Machine-learning estimates for possibly hypothetical materials (not first-principles results)

- Mg$_9$Cd$_8$Pd$_3$Se$_{20}$(102) (space group Pnma, no. 62): ML-r²SCAN+rVV10 surface energy 0.62 J/m²
- CuGa$_3$P$_4$(101) (space group I-42m, no. 121): ML-r²SCAN+rVV10 surface energy 1.02 J/m²
- antimony (space group Fm-3m, no. 225), dilute Tc impurity: ML-r²SCAN heat of solution from its element 1.08 eV
- SrZrN$_2$ (space group P4/nmm, no. 129): ML-HSE06 with spin-orbit coupling where it matters, averaged at 300 K, over all directions mean hole mass in HSE06 0.70 mₑ
- film of Ta(110) on ZnO(11−20): ML-r²SCAN+rVV10 (remark: this method failed a lab check) work of separation 2.84 J/m²
- In$_8$Ga$_6$CuAu (space group P2/m, no. 10): ML-r²SCAN energy of formation 0.02 eV per atom
- La3Ti on amorphous Al2O3: ML-r²SCAN (remark: a learned potential made the glass; this method failed a lab check) effective work function 3.39 eV
- ScGaHfO$_5$(001) (space group C2/c, no. 15), from the bulk band edges: ML-HSE ionization potential 7.66 eV
- ZrBSb (space group F-43m, no. 216): ML-r²SCAN+rVV10 bulk modulus 117 GPa
- film of Rh(001) on YVO$_4$(110): ML-r²SCAN+rVV10 with HSE06 band edges electron barrier 0.69 eV
- Pb$_3$LaMo$_4$O$_{15}$N (space group P1, no. 1), Mo-site vacancy: ML-r²SCAN with HSE06 band edges (remark: further charges may be stable) transition level above valence band (+1/0) 1.10 eV
- Tl$_3$CrS$_3$(101) (space group P2$_1$/m, no. 11): ML-r²SCAN+rVV10 ionization potential 4.20 eV
- P41212 Ti5Si4(001) on P-6m2 InSe(0001): ML-r²SCAN+rVV10 with HSE06 band edges (remark: this method failed a lab check) electron barrier 0.51 eV
- Na$_6$NiSn$_2$(11-26) (space group R-3m, no. 166): ML-r²SCAN surface energy 0.34 J/m²
- interface of InP$_{1-x}$Sb$_x$ (x = 0.5625) with In$_x$Ga$_{1-x}$Sb (x = 0.0625) on GaSb(001): ML-HSE06+SOC (remark: this method failed a lab check) hole barrier from the first layer into the second -0.22 eV
- film of Sc(0001) on TiC(001): ML-r²SCAN+rVV10 (remark: this method failed a lab check) work of separation 3.25 J/m²
- BiScS3 (space group P21/m), interstitial Si, in the growth that favours it most: ML-r²SCAN+rVV10 with HSE06 band edges (remark: further charges may be stable) formation energy with Fermi level in mid gap 0.96 eV
- CuAlGe$_2$S$_6$(001) (space group C2/c, no. 15), from the bulk band edges: ML-r²SCAN ionization potential 5.81 eV
- film of Mo$_3$Ga(111) on YVO$_4$(110): ML-r²SCAN+rVV10 (remark: this method failed a lab check) work of separation 1.86 J/m²
- LaSi/Ga$_2$AsSb(110) Schottky junction: ML-r²SCAN with HSE06 band edges (remark: this method failed a lab check) electron barrier 0.08 eV
- Gd(OH)2Br (space group P21/m), (001) surface, from the bulk band edges: ML-HSE ionization potential 7.85 eV
- Nb(110) on Ca-ended CaZrO3(010) (orthorhombic perovskite structure): ML-r²SCAN+rVV10 with HSE06 band edges electron barrier 1.01 eV
- iron selenide(001) (space group P4/nmm, no. 129), from the bulk band edges: ML-r²SCAN+rVV10 ionization potential 5.01 eV
- (Al$_2$O$_3$)$_{0.653}$(SiO$_2$)$_{0.347}$ glass: an ML model of a learned potential density 2.78 g/cm³
- PaTiTc$_2$ (space group P4, no. 75): ML-r²SCAN estimated band gap 0.00 eV
- KGaW$_2$O$_8$ (space group P-3m1, no. 164): ML-r²SCAN static permittivity 6.6
- Ti3Fe3Ge5 (space group Pmm2), neutral Fe vacancy, Fe-rich: ML-r²SCAN defect formation energy 0.71 eV
- Si$_{0.82}$Ge$_{0.14}$Ta$_{0.04}$O$_{0.53}$N$_{0.99}$ glass: ML-r²SCAN (remark: a learned potential made the glass) static dielectric constant 7.9
- In$_8$Ge$_{18}$Se$_{74}$ glass (at.%): ML-r²SCAN with HSE06's shift (remark: a learned potential made the glass; this method failed a lab check) estimated Tauc gap 1.62 eV
- Hf$_5$Zr$_4$Bi$_{20}$W$_6$(001) (space group I4/mmm, no. 139): ML-r²SCAN+rVV10 surface energy 0.23 J/m²
- CsPS$_2$ (space group P3$_1$21, no. 152): ML-HSE electronic permittivity 3.78
- Bi$_{0.5}$B$_{0.5}$O$_{1.37}$N$_{0.09}$ glass: ML-r²SCAN (remark: a learned potential made the glass) static dielectric constant 17.0